KCu2InF8 in I422 by ML-r²SCAN shifted to the HSE06 gap → Abbe value 65
Cs5Ag5Cl2F8 in I4/m by ML-r²SCAN shifted to the HSE06 gap → Abbe value 36.1
FrCs2Hg9Cl21 in Cm by ML-r²SCAN+rVV10 shifted to the HSE06 gap → Abbe value 25.6
CsBXeBr6 in Cmcm by ML-r²SCAN+rVV10 shifted to the HSE06 gap → Abbe value 9.3